These calculated values have been blurred a little, so none is exact

| compound | symmetry | system | functional | remark | result |
|---|---|---|---|---|---|
| zinc-blende GeSi | - | Ge-site vacancy neighboring a substitutional P impurity at the Ge site, ordered alloy phase | approximate DFT-HSE06 | P_Ge–v_Ge(0) can rearrange into a lower defect; P_Ge–v_Ge can rearrange into a lower defect; v_Ge(-1) can rearrange into a lower defect | binding energy (positive if they attract) (P_Ge(+1) + v_Ge(-1) → P_Ge–v_Ge(0)) 0.32 eV |
| HfZrO4 (hafnium zirconate) | Pc, monoclinic | substitutional W impurity at the Hf site neighboring a substitutional Sc impurity at the Hf site, ordered alloy phase | approximate DFT-HSE06 | - | binding energy (positive if they attract) (Sc_Hf(-1) + W_Hf(-1) → Sc_Hf–W_Hf(-2)) 0.08 eV |
| Si (elemental silicon) | - | C on a lattice site neighboring Al on a lattice site | approximate DFT-HSE06 | - | binding energy (positive if they attract) (Fermi level at the valence band's top) 0.54 eV |
| m-zirconium(IV) oxide | - | substitutional N impurity at the O site neighboring a substitutional Ca impurity at the Zr site | approximate DFT-HSE06 | Ca_Zr–N_O(+5) may not be converged; the host may rearrange around Ca_Zr(0) | binding energy (positive if they attract) (Ca_Zr(0) + N_O(+5) → Ca_Zr–N_O(+5)) 1.14 eV |
| 4H-carborundum | - | substitutional Mg impurity at the Si site neighboring antisite C on the Si sublattice | approximate DFT-HSE06 | - | binding energy (positive if they attract) (C_Si(0) + Mg_Si(-2) → C_Si–Mg_Si(-2)) 0.52 eV |
| InGaZnO4 | P2/m | Al on Ga's site next to a vacancy of Ga, an ordered alloy | approximate DFT-HSE06 | Al_Ga–v_Ga can rearrange into a lower defect; v_Ga(-2) can rearrange into a lower defect; v_Ga can rearrange into a lower defect | binding energy (positive if they attract) (Al_Ga(0) + v_Ga(-2) → Al_Ga–v_Ga(-2)) 0.53 eV |
| cubic scandium sesquioxide | Ia-3, cubic | Sc-site vacancy neighboring a substitutional Mg impurity at the Sc site | approximate DFT-HSE06 | Mg_Sc–v_Sc(-4) may not be converged | binding energy (positive if they attract) (Fermi level at mid-gap) -0.9 eV |
| rutile (titanium(IV) oxide) | - | H interstitial defect neighboring a H interstitial defect | approximate DFT-HSE06 | sensitive to the host's soft mode | binding energy (positive if they attract) (H_i(0) + H_i(0) → H_i–H_i(0)) -0.11 eV |
| sapphire (aluminum(III) oxide) | - | substitutional N impurity at the O site neighboring a substitutional Cl impurity at the O site | approximate DFT-HSE06 | - | binding energy (positive if they attract) (Fermi level at mid-gap) 0.47 eV |
| Ge (germanium) | - | Sn on a lattice site neighboring In on a lattice site | approximate DFT-HSE06 | - | binding energy (positive if they attract) (Fermi level at mid-gap) -0.18 eV |
| monoclinic hafnium(IV) oxide | - | substitutional N impurity at the O site neighboring a substitutional La impurity at the Hf site | approximate DFT-HSE06 | - | binding energy (positive if they attract) (La_Hf(-1) + N_O(-1) → La_Hf–N_O(-2)) -0.47 eV |
| beta-gallium sesquioxide | - | substitutional Mg impurity at the Ga site neighboring a substitutional Fe impurity at the Ga site | approximate DFT-HSE06 | - | binding energy (positive if they attract) (Fermi level at the conduction band's bottom) -0.44 eV |
| AlN (aluminium nitride) | - | substitutional Hf impurity at the Al site neighboring a substitutional Ge impurity at the Al site | approximate DFT-HSE06 | - | binding energy (positive if they attract) (Ge_Al(-1) + Hf_Al(-1) → Ge_Al–Hf_Al(-2)) 1.24 eV |
| quartz (silicon(IV) oxide) | P3221, trigonal | substitutional Mg impurity at the Si site neighboring a substitutional As impurity at the Si site | approximate DFT-HSE06 | As_Si–Mg_Si(-3) has rearranged away from the named sites; the host may rearrange around As_Si–Mg_Si(-3); As_Si–Mg_Si(-3) may not be converged | binding energy (positive if they attract) (As_Si(-1) + Mg_Si(-2) → As_Si–Mg_Si(-3)) -1.21 eV |
| MgO (magnesium monoxide) | - | Mg-site vacancy neighboring a substitutional B impurity at the Mg site | approximate DFT-HSE06 | - | binding energy (positive if they attract) (B_Mg(+1) + v_Mg(+1) → B_Mg–v_Mg(+2)) 1.17 eV |
| cubic Y2O3 | Ia-3 | Zr on Y's site next to a vacancy of Y | approximate DFT-HSE06 | the host may rearrange around Zr_Y–v_Y(+2); the host may rearrange around v_Y(+1) | binding energy (positive if they attract) (Zr_Y(+1) + v_Y(+1) → Zr_Y–v_Y(+2)) 0.18 eV |
| C (carbon) | Fd-3m, cubic | Sn on a lattice site neighboring O on a lattice site | approximate DFT-HSE06 | - | binding energy (positive if they attract) (O_C(-2) + Sn_C(0) → O_C–Sn_C(-2)) 4.83 eV |
| GaN (gallium mononitride) | - | Ga-site vacancy neighboring a substitutional Mg impurity at the Ga site | approximate DFT-HSE06 | the host may rearrange around Mg_Ga–v_Ga(0); Mg_Ga–v_Ga can rearrange into a lower defect | binding energy (positive if they attract) (Mg_Ga(-1) + v_Ga(+1) → Mg_Ga–v_Ga(0)) 0.05 eV |
| bixbyite diindium trioxide | Ia-3, cubic | substitutional Zn impurity at the In site neighboring a substitutional Ti impurity at the In site | approximate DFT-HSE06 | - | binding energy (positive if they attract) (between neutral defects) 2.4 eV |
| InP (indium monophosphide) | - | antisite P on the In sublattice neighboring a substitutional Cd impurity at the In site | approximate DFT-HSE06 | - | binding energy (positive if they attract) (Fermi level at the conduction band's bottom) 0.1 eV |
| zinc-blende GaSb | F-43m | Te on Sb's site next to a vacancy of Sb | approximate DFT-HSE06 | Te_Sb–v_Sb(0) can rearrange into a lower defect; the host may rearrange around Te_Sb–v_Sb(0); Te_Sb–v_Sb can rearrange into a lower defect; v_Sb can rearrange into a lower defect | binding energy (positive if they attract) (between neutral defects) 1.32 eV |
| h-boron nitride | P63/mmc, hexagonal | B-site vacancy neighboring a substitutional Mg impurity at the B site | approximate DFT-HSE06 | Mg_B–v_B(0) can rearrange into a lower defect; Mg_B–v_B(0) has rearranged away from the named sites; Mg_B–v_B can rearrange into a lower defect; v_B can rearrange into a lower defect | binding energy (positive if they attract) (between neutral defects) 3.73 eV |
| GaP (gallium monophosphide) | - | substitutional O impurity at the P site neighboring a substitutional O impurity at the P site | approximate DFT-HSE06 | - | binding energy (positive if they attract) (Fermi level at the valence band's top) -0.1 eV |
| alpha-quartz germanium(IV) oxide | - | H interstitial defect neighboring a substitutional N impurity at the O site | approximate DFT-HSE06 | - | binding energy (positive if they attract) (between neutral defects) 4.83 eV |